These calculated values have been blurred a little, so none is exact.

If approximate r2SCAN meta-GGA is used for Na migration by the interstitial mechanism in BN (P63/mmc, hexagonal, charge +1), the resulting migration barrier in the (0 0 1) plane is 0.24 eV.
Approximate HSE06 hybrid DFT puts the migration barrier in the (0 0 1) plane for diffusion of Al-site Mg via Al vacancies in Al1 N1 (net charge -4) (remark: The guest and the vacancy have formal charges of one sign, so they may repel, and be kept together only by the definition) at 2.75 eV.
Note that the approximate r2SCAN meta-GGA energy barrier for three-dimensional migration for diffusion of Se-site Cl via Se vacancies in Se1 Zn1 (singly positive) is 2.31 eV.
With exchange and correlation described by approximate r2SCAN meta-GGA, the energy barrier for three-dimensional migration for diffusion of interstitial F in zinc blende BAs (singly positive) (remark: At the lowest form or the saddle a carrier is only weakly bound, and spreads over much of the supercell; The program warned of excitonic_instability at the lowest form or on the highest hop, so an electronic state may not be the lowest) is about 2.4 eV.
